- KMo(SO4)2 (P-3), (0001) surface: ML-r²SCAN+U ionization energy 4.74 eV
- TiO2 (P42/nmc), (101) surface: ML-r²SCAN ionization energy 7.62 eV
- Zn3Be2S5 (C2), (30-1) surface: ML-r²SCAN ionization energy 6.52 eV
- magnesium cadmium oxide Mg$_{3}$CdO$_{4}$ (Pmn2$_{1}$, #31), (010)-oriented surface: ML-r²SCAN+rVV10 ionization energy 5.89 eV
- thallium gold selenide TlAuSe (Cmcm, #63), (110)-oriented surface: ML-r²SCAN ionization energy 4.67 eV
- LiThIn$_{2}$BiTeS$_{3}$ (P312, #149), (11$\bar{2}$2)-oriented surface: ML-r²SCAN ionization energy 4.74 eV
- calcium metaborate(I), (001)-oriented surface: ML-r²SCAN ionization energy 6.39 eV
- Na4CaSi2Se6 (C2), (22-1) surface: ML-r²SCAN ionization energy 4.97 eV
- YTiSbO$_{6}$ (P4$_{2}$nm, #102), (100)-oriented surface: ML-r²SCAN ionization energy 7.63 eV
- Be$_{2}$GeSiP$_{4}$ (I$\bar{4}$2m, #121), (102)-oriented surface: ML-r²SCAN+rVV10 ionization energy 5.62 eV
- GdSc13S2O27 (Fddd), (101) surface: ML-r²SCAN ionization energy 6.36 eV
- calcium manganese iron oxide Ca$_{3}$MnFe$_{2}$O$_{8}$ (Imma, #74), (110)-oriented surface: ML-r²SCAN+U ionization energy 4.63 eV